Machine-learning estimates, not calculations

ML-predicted r2SCAN+rVV10 gives cubic Na (100) grown on cubic InAs (110) (remark: this method failed a lab check: work of separation) a work of separation of 1 J/m².
ML-predicted r2SCAN+rVV10 gives cubic Co2MnSi (211) grown on hexagonal ZnO (10-10) (remark: this method failed a lab check: work of separation) a work of separation of 1.7 J/m².